Every entry in this file is a machine-learned estimate of what the listed functional would return, not a calculated or measured result. Some random noise has been added.

Using ML-DFT-r2SCAN, we find that the segregation energy (minimum dopant energy over interface sites minus its energy within the semiconductor) for a single Ru interstitial where ZrMo2 meets Si(111) (remark: an idealized interface) is -2.59 eV.
If you need the work of separation after relaxation for an interface holding 3.1 Cr atoms per square nanometre between Ag(001) and Ti-terminated Ti2SC(0001) (211 MAX type) (remark: this method has passed no lab check, and failed one on pairs that react), ML-r2SCAN+rVV10 gives 3.2 J/m2.
In this work, the relaxed separation energy per unit area for an interface holding 1.2e15 Cl atoms per square centimetre between Ni(111) and MgGa2O4(001) (spinel type) (remark: not checked against measurements) at the ML-DFT-r2SCAN level is 0.2 J/m2.
Estimated interstitial detachment energy (cost of moving the added interstitial far from the cluster, all species neutral) for one Au atom in an interstitial position held at a vacancy whose nearest neighbours include three Ga in diamond-cubic Ge (Fd-3m) (ML-DFT-HSE06): about 4.5 eV.
When the P_{O}–P_{O} pair in baddeleyite (ZrO2) is treated with ML-DFT-HSE06, the binding energy (positive if they attract) (between neutral defects) is 0.5 eV.
With the ML-DFT-HSE06 functional, the E_bind (positive means attraction) for neutral defects for Sr on Si's site next to Ti on Si's site in diamond cubic Si (Fd-3m) works out to 2.6 eV.
Using ML-DFT-HSE06, we find that the E_bind for neutral pair from neutral constituents (positive = bound) for the H-Zn pair (H(i)–Zn(i)) in 2H-WS2 is 1.0 eV.
